junction between β-Al₁.₅In₀.₂₅Ga₀.₂₅O₃ and β-AlGaO₃ grown on β-Al₀.₅In₀.₂₅Ga₁.₂₅O₃(010); an ML model of a dielectric-dependent hybrid with spin–orbit coupling (remark: this method failed a lab check); conduction band offset (β-AlGaO₃ relative to β-Al₁.₅In₀.₂₅Ga₀.₂₅O₃): 0.10 eV
SnPt₂SiSe₂ (No. 146); ML-HSE06; predicted VBM–CBM gap: 0.85 eV
HfC (No. 187), (101̄0) slab; ML-RPBE; H adsorption energy (RPBE): -0.93 eV
Pb₂Sn₃ZnBr₁₂ (No. 11); ML-r²SCAN+U+rVV10; formation enthalpy: -0.89 eV/atom
InNbO₄(110) [P2/c]/CaNb₂O₆(010) [C222₁], coincidence cell 2; ML-r²SCAN+rVV10 (remark: this method failed a lab check); interface separation energy: 1.61 J/m^2
Pd in the Co matrix (T = 500 K); ML-r²SCAN; ΔG_seg at grain boundaries: -0.31 eV
2L-V₂Te₃; ML-r²SCAN+rVV10 (remark: this method failed a lab check); separation work: 0.343 J/m^2
c-BN(110) with a NbSn₂ overlayer; ML-r²SCAN with HSE06 band edges (remark: this method failed a lab check); φBn: 2.55 eV